Estimated by a model fitted to DFT

- GaAs, complex of O substituting for As and Y substituting for Ga: surrogate HSE complex binding energy for (O_As-Y_Ga)¹⁻ formed from O_As¹⁻ + Y_Ga⁰ (positive = bound) 1.14 eV
- monoclinic ZrO2 in P21/c, complex of Cd substituting for Zr and Si substituting for Zr: surrogate HSE complex binding energy for (Cd_Zr-Si_Zr)²⁺ formed from Cd_Zr¹⁺ + Si_Zr¹⁺ (positive = bound) 0.59 eV
- Y2O3 in Ia-3, W diffusing interstitially, bixbyite, 1+ charge state: ML-estimated r²SCAN migration barrier 1.97 eV
- HfO2 in Pca21, complex of Ba substituting for Hf and Ta substituting for Hf: estimated HSE (remark: shallow levels aren't counted) (5−/6−) CTL above the VBM 5.88 eV
- β-Si3N4, complex of P substituting for Si and S substituting for N: ML-estimated HSE complex binding energy for neutral defects (positive = bound) 3.66 eV
- Si, diffusion of Si-site In via Si vacancies, 2- charge state: surrogate r²SCAN migration barrier 1.93 eV
- theta-Al2O3, complex of B substituting for Al and a K interstitial defect: surrogate HSE (remark: shallow levels aren't counted) (1+/1−) CTL below the CBM 0.45 eV
- rhombohedral LaAlO3 in R-3c, complex of Be substituting for Al and W substituting for La: ML-HSE complex binding energy for neutral defects (positive = bound) 3.71 eV
- hexagonal La2O3, complex of Cd substituting for La and a K interstitial defect: surrogate HSE complex binding energy for (Cd_La-K_i)²⁺ formed from Cd_La¹⁺ + K_i¹⁺ (positive = bound) 0.46 eV
- GaN, complex of Ge substituting for Ga and Mo substituting for Ga: surrogate HSE complex binding energy for (Ge_Ga-Mo_Ga)²⁺ formed from Ge_Ga¹⁺ + Mo_Ga¹⁺ (positive = bound) -0.39 eV
- 2H-MoS2 in P63/mmc, C on S's site next to Ge on Mo's site: surrogate HSE complex binding energy for (C_S-Ge_Mo)¹⁻ formed from C_S⁰ + Ge_Mo¹⁻ (positive = bound) 0.62 eV
- InP, complex of Sc substituting for In and a vanadium interstitial defect: ML-HSE complex binding energy for (Sc_In-vanadium_i)²⁺ formed from Sc_In⁰ + vanadium_i²⁺ (positive = bound) 0.22 eV